Properties predicted by machine learning for real and hypothetical materials (not first-principles results):

Calculations on OsGa4 (Fmmm) with ML-DFT-r2SCAN yield a formation energy of -0.12 eV/atom. With ML-DFT-HSE06, we obtain for manganese tungstate (C2/m) a formation energy of -2.15 eV/atom.